{"formula": "MoCoNi2", "sg": "I-4m2", "case": "(116) surface", "xc": "ML-r²SCAN+rVV10", "work function φ [eV]": 4.83}
{"formula": "(10-10) TlTaTeO6 surface", "sg": "P312, #149", "xc": "ML-r2SCAN", "valence band maximum below the vacuum level [eV]": 6.58}
{"formula": "In (101)/Ca-terminated CaTiO3 (010) interface", "xc": "ML-r²SCAN+rVV10", "remark": "this method failed a lab check", "W_sep [J/m²]": 0.67}
{"formula": "KCuHfP3", "sg": "P21/m", "xc": "ML-r²SCAN+rVV10", "estimated electronic band gap [eV]": 0.00}
{"formula": "Ca30Mg3Zn2Pd25", "sg": "P1", "xc": "ML-r2SCAN", "plasma frequency ω_p [eV]": 2.60}
{"formula": "amorphous niobium zinc oxide (Zn/(Nb+Zn) = 0.06)", "xc": "ML-r2SCAN", "remark": "a learned potential made the glass", "static relative permittivity": 24.1}
{"formula": "PrO2", "sg": "C2/m, #12", "xc": "ML-HSE06", "high-frequency dielectric constant": 3.82}
{"formula": "(100) CrTaNbO6 surface", "sg": "P4_2nm, #102", "xc": "ML-r2SCAN", "valence band maximum below the vacuum level [eV]": 4.99}
{"formula": "Ca7GeNb8F48", "sg": "R3m, #160", "xc": "ML-r2SCAN", "estimated electronic band gap [eV]": 0.49}
{"formula": "a-Ge–As–Te–Se–S (24 at.% Ge, 8 at.% As, 23 at.% Te, 33 at.% Se and 12 at.% S)", "xc": "ML-r²SCAN+D3", "remark": "a learned potential made the glass", "estimated gap without tail states [eV]": 1.39}
{"formula": "a-SrHfBaON (29.2 at.% Sr, 11.5 at.% Hf, 7.2 at.% Ba, 38.1 at.% O and 14.1 at.% N)", "xc": "ML-r2SCAN", "remark": "a learned potential made the glass", "static relative permittivity": 15.5}
{"formula": "iridium", "sg": "Fm-3m, #225", "case": "dilute Y impurity", "xc": "ML-r2SCAN", "solution enthalpy referenced to the pure solute element [eV]": -0.72}
{"formula": "KTa0.25Sb0.75O3/SrSnO3 heterostructure, coherently strained to (001)-oriented BaSnO3", "xc": "an ML model of a dielectric-dependent hybrid + SOC", "remark": "this method failed a lab check", "VBM of KTa0.25Sb0.75O3 relative to SrSnO3 [eV]": 0.32}
{"formula": "In32GaCo24Si7", "sg": "I4/mmm", "xc": "ML-r2SCAN", "shear modulus [GPa]": 50}
{"formula": "MgNi6Al8", "sg": "R-3, #148", "xc": "ML-r2SCAN", "ΔH_f [eV/atom]": -0.57}
{"formula": "(110) NiTi5N4 surface", "sg": "C2/m, #12", "xc": "ML-PBEsol", "surface energy σ [J/m²]": 2.00}
{"formula": "amorphous silicon strontium yttrium oxide (Sr/(Si+Sr+Y) = 0.17, Y/(Si+Sr+Y) = 0.06)", "xc": "ML-HSE06", "remark": "a learned potential made the glass", "estimated band gap E_g including band-tail states [eV]": 5.58}
{"formula": "Ti2Nb3Mo2Se3F2", "sg": "Pc", "xc": "ML-HSE06", "estimated electronic band gap [eV]": 0.00}
{"formula": "Au (001)/NbB (010) interface", "xc": "ML-r²SCAN+rVV10", "remark": "this method failed a lab check", "W_sep [J/m²]": 3.71}
{"formula": "Ba5Hg3", "sg": "P6_3/mcm, #193", "xc": "ML-PBEsol", "B_0 [GPa]": 17.9}
{"formula": "bilayer ScOCl", "xc": "ML-r²SCAN+rVV10", "remark": "this method failed a lab check", "work of separation W_sep [J/m²]": 0.209}
{"formula": "a-Hf0.9Zr0.1O2/ML WSe2 heterojunction", "xc": "ML-r²SCAN with hybrid band edges", "remark": "a learned potential made the glass; this method failed a lab check", "conduction band discontinuity (barrier for electrons) [eV]": 1.48}
{"formula": "Si (111) contacted by TaNi2, with Ga segregated at the interface", "xc": "ML-r²SCAN with HSE06 band edges", "remark": "this method failed a lab check", "electron barrier height [eV]": 0.59}
{"formula": "(11-20) Pm4CuSb6S10 surface", "sg": "P-6m2, #187", "xc": "ML-r²SCAN+rVV10", "work function φ [eV]": 4.22}